Estimates, from a fitted model

For each compound: ML-estimated static permittivity; ML-estimated enthalpy of formation [eV/atom]
PrGdO3: 25.7 -3.76
titanium gallium mercury oxide TiGa₂Hg₃O₈: 21.2 -1.67
NaCaF3: 7.9 -3.72
samarium copper sulfide Sm₂CuS₄: 17.3 -1.83
Ca₂CoGe₂O₇: 12.4 -2.40
Cs₃Rb₃P₅H₉O₁₅: 5.7 -1.87
Ba₂LaSbS₆: 21.7 -1.72
hexagonal thulium manganese oxide Tm₁.₈₁Mn₀.₁₉O₃ (P6₃cm, #185): 12.6 -3.79
KBS₂O₈: 5.2 -1.90
Be0.25Mg0.75O (Fm-3m): 9.8 -3.10
SrS₃W₂Se₂: 14.4 -1.05
BeAlGeHO₅: 7.1 -2.52
NdTe₇H₆SNO₃: 13.8 -0.61
nickel tin sulfide Ni₂SnS₄: 14.7 -0.50
SrSn(AsO₄)₂: 9.1 -1.99
tetragonal NbGaSiO₆ (P4₂/mnm, #136): 23.5 -2.76
calcium europium niobium sulfide Ca₂EuNbS₆: 18.8 -1.85
Y2ZnO4: 12.1 -3.32
Er₂CuSi₄S₁₂: 10.2 -1.22
NaBiMoWO8: 25.8 -1.95
magnesium strontium oxide Mg₀.₉₈Sr₀.₀₂O: 10.2 -3.11
Sr₀.₂Ba₁.₈TbNbCe₀.₀₁₈O₆.₀₄: 40.6 -3.40
SrLi4V2IrO10: 9.3 -2.32
Te₀.₂Se₀.₈: 15.3 -0.01
AsTaO4: 27.7 -2.32
Sr₂YTiBi₂O₁₀: 33.9 -2.56
Mg₄Fe₃As₂ClF₁₉: 5.9 -2.84
aluminum monoselenide: 8.4 -0.98
Rb4ZnMo3O12: 7.5 -2.15
Rb3Ca3NiI3O13: 7.6 -1.68
Pb₅As₃IO₁₂: 35.0 -1.41
tetragonal lead titanium hafnium oxide PbTi₀.₅Hf₀.₅O₃ (P4mm, #99): 358 -2.62